Formula & Symmetry & Functional & Remark & Result \\
\hline
NaMgPO4 & Cmcm & ML-r2SCAN shifted to the HSE06 gap & - & birefringence in the long-wavelength limit 0.0186 \\
Pd6Ti2P & P-62m & ML-r2SCAN & - & Pugh's ratio B/G 3.93 \\
P63mc AlN(0001)A on Immm Rb2PtS2(011) & - & ML-r2SCAN+rVV10 with HSE06 band edges & - & conduction band step from Rb2PtS2 to AlN 1.95 eV \\
Nb5Pt4Fe & P2/m & ML-r2SCAN & - & cohesive energy (E_coh) 6.49 eV per atom \\
SrGaF5 & C2/c & ML-r2SCAN + SOC & - & valence-band spin-splitting coefficient α 0.0000 eV Å \\
BiBr2F5 & Fdd2 & ML-r2SCAN+rVV10 & - & E(VB) − E(VB−1) 0.042 eV \\
Be2NiN2 & C2/c & ML-r2SCAN+U and PBEsol+U & - & normal-incidence reflectance below the band gap 0.249 \\
Gd2FeCu4O8 & Cmmm & ML-r2SCAN & probably metallic, and in good metals electrons carry most of the heat & κ_ph,min 1.17 W/m·K \\